ZnInGeAs3 (C2221), C at the As position
functional: ML-r²SCAN+rVV10 with HSE06 band edges
remark: further charges may be stable
(0/-1) level relative to the valence band maximum: 0.0 eV

boron monoarsenide (F-43m), C at the As position
functional: ML-HSE06
remark: further charges may be stable
(0/-1) level relative to the valence band maximum: 0.0 eV

Ag3InF6 (P21/c), S on F's site
functional: ML-r²SCAN with HSE06 band edges
remark: further charges may be stable
(0/-1) level relative to the valence band maximum: 1.8 eV

Al2CaS4 (Pnma), N at the S position
functional: ML-r²SCAN with HSE06 band edges
remark: further charges may be stable
(0/-1) level relative to the valence band maximum: 0.8 eV